Estimates, from a fitted model

Columns: ML-estimated thermal conductivity κ [W/(m K)]; ML-estimated bulk modulus [gigapascals]; ML-estimated Debye temperature [kelvin]
As₃KNiO₉: 2.98 51 372
V₀.₈Te₀.₂: 8.3 140 374
Br₅Cd₂Cs: 0.457 14.8 126
Ag₂La₂Se₃Te: 0.72 54 205
Cu3NbS3.42Se0.58: 2.82 44.8 287
Sr8V4Na2O: 1.52 19.7 165
CeOSbS2: 0.91 68 256
Al₀.₃In₀.₇As: 6.6 64 273